Calculated results with some random noise added

4H-SiC in P63mc, single Sc atom replacing Si directly beside a single P atom replacing Si by approximate HSE06 => binding energy (positive if they attract) (P_Si(+1) + Sc_Si(0) → P_Si–Sc_Si(+1)) 0 eV
beta-Ga2O3 in C2/m, Li on Ga's site next to a vacancy of O by approximate HSE06 => binding energy (positive if they attract) (Li_Ga(-2) + v_O(0) → Li_Ga–v_O(-2)) 0.8 eV
HfZrO4 in Pc, Al_Zr-Sc_Hf complex, an ordered alloy by approximate HSE06 (remark: the host may rearrange around Al_Zr–Sc_Hf(0); Al_Zr–Sc_Hf can rearrange into a lower defect) => fixed-charge binding energy (q = 0) 1.62 eV
HfO2 in Pca21, Y replacing a Hf atom paired with a missing O atom by approximate HSE06 => Fermi-level-dependent binding energy at the conduction band's bottom -0.17 eV
wurtzite GaN in P63mc, Ca at a site normally held by Ga in the first coordination shell of the Be-on-Ga substitution by approximate HSE06 => binding energy (positive if they attract) (Be_Ga(0) + Ca_Ga(0) → Be_Ga–Ca_Ga(0)) 1.09 eV
diamond cubic Si in Fd-3m, Ge on the Si sublattice next to the Pt_Si substitutional defect by approximate HSE06 => defect-pair binding energy for Ge_Si(0) + Pt_Si(-1) → Ge_Si–Pt_Si(-1) -0.34 eV